Machine-learning estimates, not calculations

We ran ML-estimated r2SCAN+rVV10 on orthorhombic CaAg(010) on top of trigonal Mg3Sb2(10-11) (remark: this method failed a lab check: work of separation) and found that its ideal work of separation is 1.1 J/m2.

When cubic ZnS(110) on top of cubic Cu3NbS4(100) is calculated with ML-estimated r2SCAN+rVV10, the ideal work of separation is 0.58 J/m2.

We ran ML-estimated r2SCAN+rVV10 on CsCl-type YAg(111) on top of α-Ti3AlC2(0001) and found that its ideal work of separation is 2.96 J/m2.

When orthorhombic LaGaO3(001) on top of tetragonal WO3(001) is calculated with ML-estimated r2SCAN+rVV10, the ideal work of separation is 1.1 J/m2.

When orthorhombic WP2(010) on top of monoclinic Nb2Se3(10-1) is calculated with ML-estimated r2SCAN+rVV10, the ideal work of separation is 0.51 J/m2.

When tetragonal Sn(110) on top of tetragonal YPO4(100) is calculated with ML-estimated r2SCAN+rVV10 (remark: this method failed a lab check: work of separation), the ideal work of separation is 0.48 J/m2.

We ran ML-estimated r2SCAN+rVV10 on tetragonal Mo5Si3(110) on top of body-centered cubic Nb(110) and found that its ideal work of separation is 4.41 J/m2.

When I4/m Nb5Te4(110) on P-3m1 BaMg2As2(10-11) is calculated with ML-estimated r2SCAN+rVV10 (remark: this method failed a lab check: work of separation), the ideal work of separation is 0.53 J/m2.

We ran ML-estimated r2SCAN+rVV10 on Im-3m K(111) on P-3m1 Sm2O2S(0001) (remark: this method failed a lab check: work of separation) and found that its ideal work of separation is 0.46 J/m2.

When orthorhombic PtSi(100) on top of body-centered cubic W(100) is calculated with ML-estimated r2SCAN+rVV10, the ideal work of separation is 4.8 J/m2.

We ran ML-estimated r2SCAN+rVV10 on P6/mmm LaZn5(10-10) on Fm-3m Ca(100) and found that its ideal work of separation is 1.92 J/m2.

When P-3m1 SiTe2(0001) on Fd-3m Si(110) is calculated with ML-estimated r2SCAN+rVV10 (remark: this method failed a lab check: work of separation), the ideal work of separation is 1.04 J/m2.

When Fm-3m Pt(111) on I41/amd YPO4(110) is calculated with ML-estimated r2SCAN+rVV10 (remark: this method failed a lab check: work of separation), the ideal work of separation is 0.82 J/m2.

We ran ML-estimated r2SCAN+rVV10 on Pnma PtSi(100) on P21/m Ir4Si5(001) and found that its ideal work of separation is 3.9 J/m2.

When Pt(111) on top of Ta-terminated TaN(0001) (ε-TaN type) is calculated with ML-estimated r2SCAN+rVV10 (remark: this method has passed no lab check, and failed one on pairs that react), the ideal work of separation is 6.45 J/m2.

We ran ML-estimated r2SCAN+rVV10 on full-Heusler Co2FeAl(110) on top of tetragonal ZrH2(101) and found that its ideal work of separation is 2.78 J/m2.

We ran ML-estimated r2SCAN+rVV10 on orthorhombic SrSn(001) on top of orthorhombic SrCaGe(001) (remark: this method failed a lab check: work of separation) and found that its ideal work of separation is 0.88 J/m2.

We ran ML-estimated r2SCAN+rVV10 on hexagonal Zr5Al3C(10-10) on top of orthorhombic Y3Ge5(001) and found that its ideal work of separation is 2.82 J/m2.

We ran ML-estimated r2SCAN+rVV10 on hexagonal Sc5Ge3(0001) on top of tetragonal K2PdCl4(100) (remark: this method failed a lab check: work of separation) and found that its ideal work of separation is 1.59 J/m2.

When orthorhombic InS(010) on top of hexagonal BeO(10-10) is calculated with ML-estimated r2SCAN+rVV10, the ideal work of separation is 0.9 J/m2.

When β-Co(100) on top of orthorhombic BiTaO4(010) is calculated with ML-estimated r2SCAN+rVV10 (remark: this method failed a lab check: work of separation), the ideal work of separation is 0.41 J/m2.

When P42/nmc Nb4O5(201) on P-3m1 Co2AlSi2(0001) is calculated with ML-estimated r2SCAN+rVV10, the ideal work of separation is 1.85 J/m2.

We ran ML-estimated r2SCAN+rVV10 on body-centered cubic Ra(110) on top of α-V3S(110) and found that its ideal work of separation is 1.34 J/m2.

When orthorhombic FeB(210) on top of orthorhombic ZrSi(010) is calculated with ML-estimated r2SCAN+rVV10, the ideal work of separation is 3 J/m2.

When CrB-type TaB(001) on top of α-Ga(111) is calculated with ML-estimated r2SCAN+rVV10, the ideal work of separation is 3.2 J/m2.

We ran ML-estimated r2SCAN+rVV10 on cubic V3Sn(100) on top of hexagonal ScB2(11-20) and found that its ideal work of separation is 4.09 J/m2.

When B1 ThSe(100) on top of cubic CrN(100) is calculated with ML-estimated r2SCAN+rVV10 (remark: this method failed a lab check: work of separation), the ideal work of separation is 1.19 J/m2.

When orthorhombic Ni3B(010) on top of tetragonal CuAlSe2(110) is calculated with ML-estimated r2SCAN+rVV10 (remark: this method failed a lab check: work of separation), the ideal work of separation is 2.38 J/m2.

When hexagonal Pm(0001) on top of cubic Si(111) is calculated with ML-estimated r2SCAN+rVV10 (remark: this method failed a lab check: work of separation), the ideal work of separation is 3.3 J/m2.

We ran ML-estimated r2SCAN+rVV10 on tetragonal TiAl3(101) on top of cubic Rb2O(100) (remark: this method failed a lab check: work of separation) and found that its ideal work of separation is 0.54 J/m2.

When tetragonal Ti5Se4(100) on top of NaCl-type KH(110) is calculated with ML-estimated r2SCAN+rVV10 (remark: this method failed a lab check: work of separation), the ideal work of separation is 0.44 J/m2.

When MAX-phase Ti2GaN(0001) on top of rhombohedral RbLuSe2(0001) is calculated with ML-estimated r2SCAN+rVV10 (remark: this method failed a lab check: work of separation), the ideal work of separation is 0.33 J/m2.